Sc8C3O4N [R-3m, rhombohedral] was studied in ML-r2SCAN meta-GGA, where its optical absorption per unit volume of a small spherical particle in water between 700 and 1350 nm equals 9.6 μm²/μm³.
Within ML-r2SCAN meta-GGA, the Sc-Al-Ga-Co compound Sc4Al3Ga3Co4 [P6_3/mmc, hexagonal] is found to have an optical absorption per unit volume of a small spherical particle in water between 700 and 1350 nm of 4.57 μm²/μm³.
the barium lanthanum germanide BaLa2Ge [Cmcm, orthorhombic] was studied in ML-r2SCAN meta-GGA, where its optical absorption per unit volume of a small spherical particle in water between 700 and 1350 nm equals 5.77 μm²/μm³.
the copper titanium telluride CuTi2Te4 [R-3m, rhombohedral] was studied in ML-r2SCAN meta-GGA, where its optical absorption per unit volume of a small spherical particle in water between 700 and 1350 nm equals 6.37 μm²/μm³.
La4AsSbSe2 [P2/m] was studied in ML-r2SCAN+rVV10, where its optical absorption per unit volume of a small spherical particle in water between 700 and 1350 nm equals 18.6 μm²/μm³.
Within ML-r2SCAN meta-GGA, Ca2Ga3SnIr2Pt2 [Cmce, orthorhombic] is found to have an optical absorption per unit volume of a small spherical particle in water between 700 and 1350 nm of 5.20 μm²/μm³.
Within ML-r2SCAN meta-GGA, the molybdenum arsenide MoAs3 [R-3m, rhombohedral] is found to have an optical absorption per unit volume of a small spherical particle in water between 700 and 1350 nm of 3.78 μm²/μm³.
Within ML-r2SCAN meta-GGA, Sc2Rh6P [P42/mmc] is found to have an optical absorption per unit volume of a small spherical particle in water between 700 and 1350 nm of 4.70 μm²/μm³.
the beryllium scandium gold phosphide BeScAu4P4 [P4/mmm, tetragonal] was studied in ML-r2SCAN meta-GGA, where its optical absorption per unit volume of a small spherical particle in water between 700 and 1350 nm equals 5.92 μm²/μm³.
MgNb3Ir4 [P4/mmm] was studied in ML-r2SCAN meta-GGA, where its optical absorption per unit volume of a small spherical particle in water between 700 and 1350 nm equals 5.94 μm²/μm³.
the Ag-Mg compound AgMg6 [R-3m, rhombohedral] was studied in ML-r2SCAN meta-GGA, where its optical absorption per unit volume of a small spherical particle in water between 700 and 1350 nm equals 1.71 μm²/μm³.
Within ML-r2SCAN meta-GGA, the Ag-Zn-In compound Ag2ZnIn8 [C2/m, monoclinic] is found to have an optical absorption per unit volume of a small spherical particle in water between 700 and 1350 nm of 1.41 μm²/μm³.
the Mg-Ag compound MgAg [P4/mmm, tetragonal] was studied in ML-r2SCAN meta-GGA, where its optical absorption per unit volume of a small spherical particle in water between 700 and 1350 nm equals 3.21 μm²/μm³.
Mn3NbVFe5Ni [P-1, triclinic] was studied in ML-r2SCAN meta-GGA, where its optical absorption per unit volume of a small spherical particle in water between 700 and 1350 nm equals 4.14 μm²/μm³.
the Sc-Rh compound Sc2Rh3 [Cmce, orthorhombic] was studied in ML-r2SCAN meta-GGA, where its optical absorption per unit volume of a small spherical particle in water between 700 and 1350 nm equals 4.32 μm²/μm³.
Within ML-r2SCAN meta-GGA, CaPd6Fe3 [R32] is found to have an optical absorption per unit volume of a small spherical particle in water between 700 and 1350 nm of 4.85 μm²/μm³.
the tantalum sulfide Ta3S8 [R-3, rhombohedral] was studied in ML-r2SCAN meta-GGA, where its optical absorption per unit volume of a small spherical particle in water between 700 and 1350 nm equals 3.58 μm²/μm³.
BaBe3Ni3Ag3Sb5 [C2/m, monoclinic] was studied in ML-r2SCAN meta-GGA, where its optical absorption per unit volume of a small spherical particle in water between 700 and 1350 nm equals 7.42 μm²/μm³.
Within ML-r2SCAN+rVV10, YAuBi2 [P4/nmm] is found to have an optical absorption per unit volume of a small spherical particle in water between 700 and 1350 nm of 3.90 μm²/μm³.
CaAlZn2Rh2S2 [R-3m, rhombohedral] was studied in ML-r2SCAN meta-GGA, where its optical absorption per unit volume of a small spherical particle in water between 700 and 1350 nm equals 6.73 μm²/μm³.
Within ML-r2SCAN meta-GGA, Y2IrAlC [R3m] is found to have an optical absorption per unit volume of a small spherical particle in water between 700 and 1350 nm of 7.55 μm²/μm³.
the Hf-Pt-Zn compound HfPtZn2 [Cmcm, orthorhombic] was studied in ML-r2SCAN meta-GGA, where its optical absorption per unit volume of a small spherical particle in water between 700 and 1350 nm equals 5.40 μm²/μm³.
Sb3Se8 [R-3, rhombohedral] was studied in ML-r2SCAN meta-GGA, where its optical absorption per unit volume of a small spherical particle in water between 700 and 1350 nm equals 3.78 μm²/μm³.
Within ML-r2SCAN meta-GGA, Zr18Ga2GePt15 [I4mm, tetragonal] is found to have an optical absorption per unit volume of a small spherical particle in water between 700 and 1350 nm of 4.50 μm²/μm³.